Learned estimates of DFT results (not first-principles results).

According to ML-r²SCAN+rVV10, WSbTe4 (2L) (remark: this method failed a lab check) has an interlayer separation energy of 0.347 J/m². According to ML-HSE06 with spin–orbit coupling, the AlAs1−xSbx (x = 0.0625)/In0.9375Ga0.0625As0.25P0.75 heterojunction on GaAs(110) (remark: this method failed a lab check) has a conduction band offset of In0.9375Ga0.0625As0.25P0.75 with respect to AlAs0.9375Sb0.0625 of -0.29 eV. According to ML-r2SCAN meta-GGA, the orthorhombic BiRhBa(101) surface [Pnma] has an E_vac − E_F of 2.23 eV. At the ML-r2SCAN meta-GGA level, the orthorhombic In3Pd3Sr(010) surface [Pmmn] shows an E_vac − E_F of 3.76 eV. According to ML-r²SCAN+rVV10 with HSE06 band edges, Pm-3m HoTl(111) on P21/c LaTaO4(001) (remark: this method failed a lab check; 4f levels left out) has a Schottky barrier to the conduction band of 0.49 eV. According to ML-r2SCAN meta-GGA, orthorhombic Ti5SiSb3 [Pnma] has a rigidity modulus of 63 GPa. At the ML-HSE06 hybrid DFT level, hexagonal AcKS2 [P63/mmc] shows a predicted E_g of 3.72 eV. According to an ML model of a dielectric-dependent hybrid with spin–orbit coupling, the β-AlInxGa1−xO3 (x = 0.25)/β-Al1.5In0.25Ga0.25O3 heterojunction on β-Al1.25In0.25Ga0.5O3(010) (remark: this method failed a lab check) has a valence band offset of β-AlIn0.25Ga0.75O3 with respect to β-Al1.5In0.25Ga0.25O3 of 0.13 eV. According to ML-r²SCAN+rVV10 with HSE06 band edges, the 1T-TaSe2/monolayer PtS2 junction (remark: this method failed a lab check) has a Schottky barrier to the conduction band of 0.77 eV. At the ML-r²SCAN+D3 level, non-crystalline Sb33As27Te40 (remark: a learned potential made the glass) shows a formation energy per atom of 0.04 eV atom⁻¹. At the ML-DFT (PBEsol) level, monoclinic ZnBiLaO4 [C2/c] shows a rigidity modulus of 26.4 GPa. According to ML-HSE06 hybrid DFT, a missing F atom in cubic MgNaF3 [Pm-3m] (remark: further charges may be stable) has a (+1/0) CTL above the VBM of 7.21 eV. According to ML-r²SCAN+rVV10, non-crystalline 47.9BaO-45.7SiO2-6.4La2O3 (mol%) (remark: a learned potential made the glass) has a modulus of elasticity in tension of 54 GPa. According to ML-r²SCAN+rVV10, non-crystalline W70H30 (ρ = 1.766 g/cm³) (remark: a learned potential made the glass) has a formation energy per atom of 0.39 eV atom⁻¹. At the ML-HSE06 hybrid DFT level, the (110) surface of RbNaMg2P2 [P4mm] (from the bulk band edges) shows an ionisation energy of 3.56 eV. At the ML-HSE06 with spin–orbit coupling level, the CdS/In0.3125Al0.5625Ga0.125P heterojunction on GaAs(110) (remark: this method failed a lab check) shows a valence band offset of CdS with respect to In0.3125Al0.5625Ga0.125P of -0.66 eV. At the ML-r²SCAN with HSE06's shift level, non-crystalline 48.8Ta2O5-34.6HfO2-8.7Nb2O5-7.9MgO (mol%) (remark: a learned potential made the glass; this method failed a lab check) shows a predicted Tauc bandgap E_g of 4.56 eV. At the ML-r²SCAN+rVV10 level, amorphous Ta89Cu11 oxide (remark: a learned potential made the glass) shows a formation energy per atom of -2.92 eV atom⁻¹. At the ML-r2SCAN meta-GGA level, BaHfN2 [P4/nmm] shows an electronic contribution to the dielectric constant of 6.54. At the ML-r2SCAN meta-GGA level, cubic TaTi3N4 [Pm-3m] shows an average linear thermal expansivity at room temperature of 7.7 ppm/°C. At the ML-r²SCAN with HSE06's shift level, non-crystalline 24.2Al2O3-48.5HfO2-22.7Y2O3-4.5Sc2O3 (mol%) (remark: a learned potential made the glass; this method failed a lab check) shows a predicted Tauc bandgap E_g of 5.68 eV. At the ML-HSE06 hybrid DFT level, the trigonal InLaBa2Te5(0001) surface [P-3] (from the bulk band edges) shows an ionisation energy of 4.91 eV. At the ML-r2SCAN meta-GGA level, monoclinic Ta16NiBa7O48 [Cm] shows a m_h* of 7.6 m_e. According to an ML model of the study of a defect (r²SCAN, against HSE06's band edges), an Ir substitutional on Si in monoclinic SiS2 [C2] (remark: further charges may be stable) has an E_f(defect) at E_F = (E_V + E_C)/2 for the most favorable chemical potentials of 2.50 eV. At the ML-r2SCAN meta-GGA level, Sr3PdCu2Ti3 [P-62m] shows a plasma frequency ω_p of 1.94 eV. At the ML-r²SCAN+rVV10 level, cubic Ca(100) deposited on orthorhombic TlF3(101) (remark: this method failed a lab check) shows a work of interfacial separation of 5.68 J/m². According to ML-r²SCAN+rVV10, Cd(0001) on Mo-ended MoB2(0001) (rhombohedral MoB2 structure) (remark: this method failed a lab check) has a work of separation (WoS) of 2.81 J/m². At the ML-r²SCAN+rVV10 level, amorphous Fe68Zr32 oxide (remark: a learned potential made the glass) shows a modulus of elasticity in tension of 114 GPa. At the ML-r2SCAN meta-GGA level, rhombohedral CuCsTe [R-3] shows a predicted E_g of 1.36 eV. According to ML-r²SCAN+rVV10, orthorhombic HfGe2(010) deposited on hexagonal Zr3Al3C5(0001) (remark: this method failed a lab check) has a work of interfacial separation of 2.75 J/m². According to ML-r²SCAN on a learned potential's paths, Cd_{i} diffusion in tetragonal CdTl2SiS4 [I-42m] (ion charge: 2, path: the easiest) has an E_m of 0.34 eV. At the ML model of the study of adsorption in HSE06 (starting from r²SCAN+rVV10's structures) level, the rhombohedral Pt5GdAs(0001) surface [R-3] shows a HSE06 adsorption energy of O of 1.01 eV.